Source of all values: a machine-learned model estimating the named method's output, not calculations or measurements. Some random noise has been added.

If you need the attachment energy (one extra neutral interstitial joining a neutral cluster, positive if bound) for the Co_i defect added to a vacancy decorated with one Sn on adjacent substitutional sites in α-Ge, ML-DFT-HSE06 gives about 2.80 eV.
For a system consisting of the vacancy-Ag pair (Vac_Si–Ag_Ge) in zinc-blende SiGe (F-43m, cubic, ordered alloy), the ML-DFT-HSE06 binding energy of the complex (positive means attraction) for neutral pair from neutral constituents is about 2.0 eV.
For a complex of Br on the Ge site and La on the Si site in zinc-blende Si$_{0.5}$Ge$_{0.5}$ (ordered alloy structure), the complex binding energy (isolated defects minus complex) for neutral pair from neutral constituents at the ML-DFT-HSE06 level of theory is 3.6 eV.
The ML-DFT-HSE06 value of the pair binding energy (neutral defects, energy cost of separating the pair) for a Cr–Ni defect pair (Cr_i–Ni_i) in zinc-blende Si0.5Ge0.5 (alloy with ordered site occupancy) is about 1.21 eV.
For Ag on Ge's site next to interstitial Ni in diamond-cubic Ge (Fd-3m), ML-DFT-HSE06 gives the binding energy (positive if they attract) (between neutral defects) as about 1.49 eV.
Note on the S_{Si}–P_{Si} complex in zincblende Si0.5Ge0.5 (F-43m, ordered alloy structure): binding energy (positive if they attract) (between neutral defects) with ML-DFT-HSE06 is 0.26 eV.
As for the Cu(i)-Mn(Si) complex in diamond cubic Si (Fd-3m, no. 227), the binding energy (neutral defects, energy cost of separating the pair) with ML-DFT-HSE06 comes out at 2.2 eV.
Estimated binding energy (positive if they attract) (between neutral defects) for Cu on Ge's site next to Sb on Ge's site in diamond-cubic Ge (Fd-3m) (ML-DFT-HSE06): 1.4 eV.
Note on the complex formed by substitutional vanadium on the Si site and an interstitial Pt atom in zinc-blende SiGe (F-43m, ordered mixed crystal): binding energy of the complex (neutral defects, isolated defects minus complex) with ML-DFT-HSE06 is about 2.3 eV.
System: an interstitial Sc atom held at the vacancy-centred Se2V cluster in Si (remark: all defects neutral); functional: ML-DFT-HSE06; binding energy of the added interstitial: 2.0 eV.
System: substitutional Nb on the Si site paired with interstitial Li in zinc-blende Si₀.₅Ge₀.₅ (ordered alloy phase); functional: ML-DFT-HSE06; Eb (neutral pair from neutral constituents, isolated defects minus complex): 0.8 eV.
For the interstitial binding energy (relative to the existing neutral cluster and a distant neutral interstitial, positive if bound) of a single N interstitial held at the vacancy-centred S2V cluster in diamond-cubic Ge (Fd-3m), ML-DFT-HSE06 yields about 2.4 eV.
Result for the hydrogen–selenium complex (H_i–Se_Si) in diamond cubic elemental silicon, ML-DFT-HSE06 level, pairing energy for neutral defects (energy cost of separating the pair): 1.2 eV.
